formula & symmetry & system & theory & ionization energy [eV] \\
\hline
monoclinic Bi2F8Sr (001) & C2/m & from the bulk band edges & ML-r²SCAN & 6.93 \\
hexagonal OPS3Tl3 (11-20) & P6_3 & from the bulk band edges & ML-HSE & 5.29 \\
monoclinic Na3S11Ta2 (100) & C2/c & from the bulk band edges & ML-HSE & 5.54 \\
orthorhombic BaSe3 (001) & P2_12_12 & from the bulk band edges & ML-HSE & 6.12 \\